ML-r2SCAN with HSE06's shift gives glassy Si₂₀.₅B₁₀.₈Al₄.₇O₆₄.₁ (remark: a learned potential made the glass; this method failed a lab check) an estimated optical band gap E_g from the Tauc plot of 7.60 eV.
ML-r2SCAN+rVV10 predicts that the (301̄) surface of monoclinic BiCr₃S₆ (P2₁/m) (from the bulk band edges) has an ionization potential of 5.61 eV.
ML-r2SCAN predicts that Zr2Nb3AlSi10 (P-62m) has an elastic shear modulus of 112 GPa.
ML-r2SCAN+rVV10 with HSE06 band edges predicts that a film of PrPt₂(100) on Si₃Ge(110) [diamond structure (100)] (remark: this method failed a lab check; 4f levels left out) has a Schottky barrier to the conduction band of 0.49 eV.
ML-r2SCAN+U predicts that monoclinic Cu₃CrF₈ (C2) has a Drude plasma energy ħΩ_p of 0.49 eV.
ML-r2SCAN+rVV10 gives paired Si-on-C and C-on-Si antisites in monoclinic Ba₉SiH₁₈C₉O (P2₁) (charge: 0) a total energy change on exchanging the positions of two nearby atoms of 2.06 eV.
ML-r2SCAN gives monoclinic BiMgVO₅ (P2₁/c) an electronic dielectric permittivity ε_el (r2SCAN meta-GGA) of 4.18.
ML-r2SCAN gives the (011̄2) surface of rhombohedral Ca₃LaO₄ (R3̄m) a WF of 2.91 eV.
ML-r2SCAN+rVV10 predicts that a Cu₂SnTe₃(010)/ZnSiAs₂(100) junction (remark: this method failed a lab check) has a work of separation (WoS) of 0.65 J/m^2.
ML-r2SCAN+rVV10 with HSE06 band edges predicts that the point defect La(Au) in orthorhombic Au₂(SeO₃)₂(SeO₄) (Cmc2₁) (remark: further charges may be stable) has a (−/0) defect level above the top of the valence band of 2.53 eV.
an ML model of a dielectric-dependent hybrid+SOC gives the SrZrO₃/KTa₀.₅Nb₀.₅O₃ heterojunction (substrate: Sr₀.₅Pb₀.₅SnO₃(001)) (remark: this method failed a lab check) a conduction-band edge of KTa₀.₅Nb₀.₅O₃ above that of SrZrO₃ of -2.22 eV.
ML-r2SCAN with HSE06 band edges predicts that the point defect Hᵢ in orthorhombic CaScBiC₄O₁₂ (Pnma) (in the growth environment that most promotes this defect) (remark: further charges may be stable) has a defect formation energy E^f for a mid-gap Fermi level of 1.18 eV.
ML-r2SCAN gives diamond(001) contacted by TiH₂ an energy per unit interface area of 3.05 J/m^2.
ML-r2SCAN predicts that orthorhombic YHfZn₄ (Pmmm) has a Drude plasma energy ħΩ_p of 4.55 eV.
ML-r2SCAN predicts that amorphous Si52Sc40La8 oxide (remark: a learned potential made the glass) has an energy of formation (E_form) of -3.28 eV/atom.
ML-HSE06 predicts that cubic La₃In₃Os₄Ru₈ (F4̄3m) has an estimated E_g of 0.00 eV.
ML-r2SCAN with HSE06 band edges gives S on O's site in CaV2O6 (C2/m) (remark: further charges may be stable) a (−/0) defect level above the top of the valence band of 4.11 eV.
ML-r2SCAN gives ZnIn2S4 (Fd-3m) (remark: without LO-TO splitting) a highest optical phonon frequency at Γ of 349 cm⁻¹.
ML-r2SCAN gives rhombohedral Mg₂Zn₂GeH₁₀Ir (R3) an ion-clamped dielectric constant of 4.95.
ML-r2SCAN+rVV10 predicts that glassy Hf₁₃La₁₁.₉Ta₆Sc₄.₂O₆₅ (remark: a learned potential made the glass) has a formation energy relative to the pure elements of -3.66 eV/atom.
ML-r2SCAN predicts that CaU2Hf2O10(OH)2·5H2O (P21) has a ΔE_f of -2.19 eV/atom.
ML-r2SCAN+rVV10 gives SnSe monolayer supported on ZrSiTe an unrelaxed separation energy per unit area of 0.36 J/m^2.
ML-r2SCAN+U gives the (001) surface of tetragonal SnTa₂O₆ (P4₂/mnm) an ionization potential of 5.55 eV.
an ML model of the study of a defect (r2SCAN, against HSE06's band edges) predicts that F on O's site in KBO2 (R-3c) (remark: further charges may be stable) has a defect formation energy at mid-gap under the most favorable growth conditions of 1.14 eV.
ML-r2SCAN+rVV10 with HSE06 band edges gives R32 Ga7Te10(01-12) on P42/mnm TiO2(100) a valence-band edge of Ga₇Te₁₀ above that of TiO₂ of 2.62 eV.
ML-r2SCAN predicts that tetragonal La₂AgAu₄Ge₃ (P4̄m2) has an estimated E_g of 0.00 eV.
ML-r2SCAN with hybrid band edges predicts that Al₀.₈Ba₀.₂O₁.₄ on 4H-SiC (remark: a learned potential made the glass; this method failed a lab check) has an electron barrier height of 0.95 eV.
ML-r2SCAN+rVV10 with HSE06 band edges gives Ni(111)/LaOBr(001) (matlockite type) a Schottky barrier to the conduction band of 1.44 eV.
ML-r2SCAN+rVV10 gives ZrS₃ monolayer supported on Ag(100) an unrelaxed separation energy per unit area of 0.77 J/m^2.
ML-HSE06 gives rhombohedral Zn₈Al₁₅BO₃₂ (R3̄m) an estimated E_g of 5.90 eV.
ML-r2SCAN with HSE06's shift predicts that glassy Si₂₆Al₇.₇Ca₁.₄O₆₄.₉ (remark: a learned potential made the glass; this method failed a lab check) has an estimated optical band gap E_g from the Tauc plot of 6.92 eV.
ML-r2SCAN predicts that glassy Si₂₄.₈Mg₉.₆Y₂.₆O₆₃ (remark: a learned potential made the glass) has an ε(0) of 6.21.